Machine-learning estimates, not calculations

| compound | space group | case | theory | result |
|---|---|---|---|---|
| h-boron nitride | P63/mmc | Al(B)-Na(B) pair | surrogate HSE06 | Eb for Al(B)⁰ + Na(B)⁰ → (Al(B)-Na(B))⁰ (positive means attraction) 1.15 eV |
| monoclinic hafnium oxide | - | N(i)-N(i) pair | ML-estimated HSE06 | Eb for N(i)⁻³ + N(i)⁻¹ → (N(i)-N(i))⁻⁴ (positive means attraction) -0.04 eV |
| zinc-blende silicon carbide | - | Ge(Si)-Pt(Si) pair | ML-estimated HSE06 | Eb for Ge(Si)⁰ + Pt(Si)⁻² → (Ge(Si)-Pt(Si))⁻² (positive means attraction) -0.16 eV |
| alpha-alumina | R-3c | Be(Al)-Br(O) pair | ML-HSE06 | Eb for Fermi energy at mid-gap (positive means attraction) 1.49 eV |
| monoclinic zirconia | P21/c | As(O)-Y(Zr) pair | estimated HSE06 | Eb for As(O)⁺¹ + Y(Zr)⁻¹ → (As(O)-Y(Zr))⁰ (positive means attraction) 0.42 eV |
| zircon-type hafnium silicate | - | Hf(Si)-Zn(Hf) pair | estimated HSE06 | Eb for Hf(Si)⁺¹ + Zn(Hf)⁰ → (Hf(Si)-Zn(Hf))⁺¹ (positive means attraction) 1.27 eV |
| 2H-aluminum nitride | - | As(N)-C(N) pair | estimated HSE06 | Eb for As(N)⁺³ + C(N)⁺¹ → (As(N)-C(N))⁺⁴ (positive means attraction) 1.46 eV |
| α-quartz silica | P3221 | Ca(Si)-Cu(i) pair | surrogate HSE06 | Eb for Ca(Si)⁰ + Cu(i)⁺² → (Ca(Si)-Cu(i))⁺² (positive means attraction) 1.98 eV |
| beta-gallium oxide | C2/m | W(Ga)-O(i) pair | ML-predicted HSE06 | Eb for W(Ga)⁺¹ + O(i)⁰ → (W(Ga)-O(i))⁺¹ (positive means attraction) 1.45 eV |
| wurtzite gallium nitride | P63mc | F(i)-N(i) pair | surrogate HSE06 | Eb for F(i)⁻¹ + N(i)⁰ → (F(i)-N(i))⁻¹ (positive means attraction) 0.58 eV |
| diamond cubic silicon | - | As(Si)-Be(i) pair | surrogate HSE06 | Eb for neutral defects (positive means attraction) 0.29 eV |